Estimates for ideal, clean interfaces

ML-r²SCAN+rVV10 gives I4/mcm CoSn2(101) with a Pnma Ru4Si3(001) overlayer an ideal work of separation (W_sep) of 2.48 J/m2.
ML-r²SCAN+rVV10 gives I4/mmm Y2BiO2(101) with a P6_3/mmc Hf2S(0001) overlayer an ideal work of separation (W_sep) of 2.21 J/m2.
ML-r²SCAN+rVV10 gives Pm-3m KHgF3(110) with a Fm-3m Ir(100) overlayer (remark: this method failed a lab check: work of separation) an ideal work of separation (W_sep) of 1.88 J/m2.
ML-r²SCAN+rVV10 predicts that Pnma BaCu2Se2(001) with a Pm-3m TiRu(110) overlayer (remark: this method failed a lab check: work of separation) has an ideal work of separation (W_sep) of 2.8 J/m2.
ML-r²SCAN+rVV10 predicts that the Rh(001)/anti-CdI2-type Ta2C(01−11) interface (remark: this method has passed no lab check, and failed one on pairs that react) has a separation work of 5.08 J/m2.
ML-r²SCAN+rVV10 predicts that P6_3/mmc LaSeF(10-12) with a P6/mmm LaCu2(0001) overlayer (remark: this method failed a lab check: work of separation) has an ideal work of separation (W_sep) of 1.26 J/m2.
ML-r²SCAN+rVV10 predicts that P-42_1m BaSe3(001) with a Fd-3m Lu2Ti2O7(100) overlayer has an ideal work of separation (W_sep) of 0.8 J/m2.
ML-r²SCAN+rVV10 gives P6/mmm TaB2(10-11) with a P6_3/mmc NbSe2(0001) overlayer an ideal work of separation (W_sep) of 0.93 J/m2.
ML-r²SCAN+rVV10 gives F-43m TiPtGe(100) with a P4/mmm Sr2Nb5O9(001) overlayer (remark: this method failed a lab check: work of separation) an ideal work of separation (W_sep) of 2.03 J/m2.
ML-r²SCAN+rVV10 gives P6_422 TaSi2(10-10) with a Fd-3m LaPt2(110) overlayer an ideal work of separation (W_sep) of 2.89 J/m2.
ML-r²SCAN+rVV10 gives F-43m BP(111)A with a P6_3/mmc MoS2(0001) overlayer an ideal work of separation (W_sep) of 1.04 J/m2.
ML-r²SCAN+rVV10 predicts that P6_3/mmc LaSeF(10-10) with a P2_1/m HfSe3(001) overlayer has an ideal work of separation (W_sep) of 0.26 J/m2.
ML-r²SCAN+rVV10 predicts that Fm-3m Li2S(111) with a Fd-3m ZrMo2(111) overlayer (remark: this method failed a lab check: work of separation) has an ideal work of separation (W_sep) of 1.16 J/m2.
ML-r²SCAN+rVV10 predicts that P6_222 TaGe2(10-10) with a P4/mmm NbIr(110) overlayer has an ideal work of separation (W_sep) of 3.84 J/m2.
ML-r²SCAN+rVV10 gives C2/c YNbO4(010) with a Fm-3m YN(100) overlayer an ideal work of separation (W_sep) of 0.66 J/m2.
ML-r²SCAN+rVV10 gives P-4m2 AlInAs2(100) [zincblende (110)] on R-3m RbDyS2(10-14) an ideal work of separation (W_sep) of 0.73 J/m2.
ML-r²SCAN+rVV10 predicts that P6_3/mmc Ti2AlN(0001) with an I4/mcm Ta2Ni(211) overlayer has an ideal work of separation (W_sep) of 5 J/m2.
ML-r²SCAN+rVV10 predicts that I4/mmm Ba4Sb2O(001) with an I4/mmm Y2BiO2(001) overlayer (remark: this method failed a lab check: work of separation) has an ideal work of separation (W_sep) of 0.94 J/m2.
ML-r²SCAN+rVV10 predicts that Im-3m Mo(110) with a P2_13 CoSi(111) overlayer has an ideal work of separation (W_sep) of 4.9 J/m2.
ML-r²SCAN+rVV10 predicts that Fm-3m Th(110) with a P6_3/mcm Zr5Al3C(10-10) overlayer has an ideal work of separation (W_sep) of 2.4 J/m2.
ML-r²SCAN+rVV10 predicts that Pm-3m SrMg(111) on 4H SiC(0001)A (remark: this method failed a lab check: work of separation) has an ideal work of separation (W_sep) of 3.18 J/m2.
ML-r²SCAN+rVV10 gives P6_3/mmc Pr(0001) with a P4/mmm FePt(001) overlayer an ideal work of separation (W_sep) of 3.96 J/m2.
ML-r²SCAN+rVV10 predicts that P63/mmc Ti(10-10) on Pm-3m MgPd(100) has an ideal work of separation (W_sep) of 4.01 J/m2.
ML-r²SCAN+rVV10 gives Pnma Ru2Si(100) with a Fm-3m Au(111) overlayer an ideal work of separation (W_sep) of 3 J/m2.